According to ML-DFT (r2SCAN), YBiSiO₅ (space group Pbca, #61) has an incompressibility of 109 GPa.
According to ML-DFT (r2SCAN), the (101) face of SrLa₅Ni₂Pt₆ (space group P4/mmm, #123) has a work function Φ of 2.81 eV.
At the ML-r2SCAN with HSE06 band edges level, Dy on Ra's site in Ra2Ca(BO3)2 (space group R-3m) (remark: further charges may be stable; 4f levels left out) shows an acceptor ionization energy (−/0) of 5.11 eV.
According to ML-r2SCAN+rVV10 with HSE06 band edges, an orthorhombic BaPd(010)/cubic antiperovskite Ca₃PN(110) stack (remark: this method failed a lab check) has a barrier height ΦBn of 0.85 eV.
At the ML-r2SCAN+U level, Al₅In₂FeTe₂O₁₈ (space group P1̄, #2) shows a ΔEf of -2.36 eV per atom.
According to ML-DFT (r2SCAN), Ca3CoN3 (space group Cmcm) has an electron effective mass m* of 2.22 mₑ.
According to ML-r2SCAN+rVV10 with HSE06 band edges, the Pt₃Sn(111)–orthorhombic perovskite-type LaScO₃(100) interface has a barrier height ΦBn of 3.02 eV.
According to ML-hybrid DFT (HSE06), an indium monovacancy in Au₃InO₆ (space group P1̄, #2) (remark: further charges may be stable) has an acceptor ionization energy (−/0) of 0.97 eV.
According to ML-r2SCAN+U, ordered Sr₀.₂₅Ca₀.₇₅Mg₆MnO₈ (space group I4/mmm, #139) has a predicted band gap of 2.85 eV.
At the ML-r2SCAN+D3 level, amorphous Sb30As14Se36Te20 (remark: a learned potential made the glass) shows a predicted energy gap excluding band tails of 1.26 eV.
According to ML-r2SCAN+rVV10, the RuAl(110)–1L-MoSSe (S side down) interface has a work per unit area to rigidly separate the interface of 1.64 J m-2.
According to ML-DFT (r2SCAN), La4Mg3Nb3P6 (space group P1) has an incompressibility of 85 GPa.
According to ML-r2SCAN+U, ordered Mg₀.₇₅Hg₀.₂₅PdF₄ (space group P4̄m2, #115) has an incompressibility of 95 GPa.
At the ML-r2SCAN+rVV10 level, monoclinic Ba₂Bi₂O₅(100) covered by trigonal PtS₂(0001) (remark: this method failed a lab check) shows an ideal work of separation (W_sep) of 0.33 J m-2.
According to ML-r2SCAN+rVV10, cubic HfO₂(111) covered by orthorhombic AlInN₂(010) [wurtzite (10-10)], fit 2 (remark: this method failed a lab check) has an ideal work of separation (W_sep) of 1.37 J m-2.
According to ML-r2SCAN with HSE06 band edges, a substitutional chlorine impurity at the oxygen site in strontium orthogermanate (space group Pna2₁, #33) (in the growth environment that most promotes this defect) (remark: further charges may be stable) has a defect formation energy at mid-gap of 1.43 eV.